# Properties predicted by machine learning for possibly hypothetical materials (not calculations)

Calculations on SrZrSeS2 in Fmm2 with ML-r²SCANh yield an electronic part of the relative permittivity (ε_el) of 7.20. With ML-r2SCAN meta-GGA, we obtain for ordered Si0.75Sn0.25 in P4_32_12 an electronic part of the relative permittivity (ε_el) of 17.7. With ML-HSE06 hybrid DFT, we obtain for BiSe2 in C2/m an electronic part of the relative permittivity (ε_el) of 13.2. Calculations on NbMgO4 in P-1 with ML-HSE06 hybrid DFT yield an electronic part of the relative permittivity (ε_el) of 3.56.